Properties predicted by machine learning for known or invented materials (not calculations).

We ran ML-HSE06 on orthorhombic Ni2O(PO4) in Pnma and found that its predicted band gap is 0.6 eV.
We ran ML-r²SCAN on the neutral oxygen vacancy (V_O) in double perovskite Sr2YSbO6 (O-rich) and found that its formation energy is 4.9 eV.
We ran ML-r2SCAN+rVV10 on the trigonal Ti6Ga6Co3Cu (11-21) surface in P31m and found that its work function is 4.4 eV.
We ran ML-r2SCAN+rVV10 on amorphous InGeSe (atomic ratio In:Ge:Se = 9:13:78) (remark: a learned potential made the glass) and found that its formation energy is -0.2 eV/atom.
We ran ML-HSE06 on the triclinic C12H19N5O2 (011) surface in P-1 (from the bulk band edges) and found that its ionization potential is 6.0 eV.
We ran ML-HSE06+SOC on an InxAl1−xP (x = 0.6875)/Si1−xGex (x = 0.40625) heterostructure (substrate: Si0.5Ge0.5(001)) (remark: this method failed a lab check) and found that its electron barrier from the first layer into the second is -0.3 eV.
When Be2NbGa5Ru7 in Pmm2 is calculated with ML-r²SCAN, the plasma frequency is 4.4 eV.
When the a-Ga0.9Si0.1O1.13N0.28/4H-SiC insulator-semiconductor interface is calculated with ML-r2SCAN with hybrid band edges (remark: a learned potential made the glass; this method failed a lab check), the electron barrier is -0.9 eV.
When rhombohedral Li6WO6 in R-3m is calculated with ML-r²SCAN (remark: without LO-TO splitting), the highest zone-center phonon is 805 cm-1.
We ran ML-r2SCAN with HSE06's shift on amorphous Al–B–Mg–O–N (38.3 at.% Al, 5.4 at.% B, 5.4 at.% Mg, 10.7 at.% O and 40.2 at.% N) (remark: a learned potential made the glass; this method failed a lab check) and found that its predicted Tauc gap is 4.0 eV.
When the neutral strontium vacancy (V_Sr) in rhombohedral Sr7Pt12C12 in R-3m (Sr-rich) is calculated with ML-r²SCAN, the formation energy is 3.1 eV.
When an Ir(110) contact to HfSe2 monolayer is calculated with ML-r2SCAN+rVV10 with HSE06 band edges (remark: this method failed a lab check), the electron barrier is 0.4 eV.